the Ca0.5Pb0.5SnO3–Sr0.5Pb0.5HfO3 heterointerface grown on BaSnO3(001) was studied in an ML model of a dielectric-dependent hybrid+SOC (remark: this method failed a lab check), where its hole barrier from the first layer into the second equals -0.22 eV.
Within ML-r²SCAN, C2H7O2N3 in P-1 is found to have an electronic permittivity of 2.52.
Within ML-r²SCAN, Ca5Ge4Ba in P4/mmm is found to have a plasma frequency of 4.19 eV.
the KTaO3–LaYO3 heterointerface grown on KTa0.75Nb0.25O3(001) was studied in an ML model of a dielectric-dependent hybrid+SOC (remark: this method failed a lab check), where its hole barrier from the first layer into the second equals -0.03 eV.
Within ML-r²SCAN, non-crystalline Si18B16.9Mg1.8O63.2 (remark: a learned potential made the glass) is found to have a static dielectric constant of 3.84.
Within ML-HSE06, Al at the Zn position in columbite-type V2ZnO6 (remark: further charges may be stable) is found to have a transition level above valence band (+1/0) of 2.67 eV.
hexagonal V2MoB6 in P6/mmm was studied in ML-r²SCAN, where its shear modulus equals 225 GPa.
Within ML-r²SCAN+rVV10, monoclinic BaAsAu3F19 in C2/m is found to have an electron effective mass of 15.9 electron masses.
The (010) surface of Y3In5 in Cmmm was studied in ML-r²SCAN, where its work function equals 3.57 eV.
amorphous Mg74Ge26 oxide was studied in ML-r²SCAN (remark: a learned potential made the glass), where its formation energy equals -2.60 eV/atom.
TiAl(101) on NiSi2(110) (fluorite structure) was studied in ML-r²SCAN+rVV10 (remark: this method failed a lab check), where its work of separation equals 3.23 J/m².
orthorhombic Co3Si5 in Fdd2 was studied in ML-r²SCAN, where its formation energy equals -0.32 eV per atom.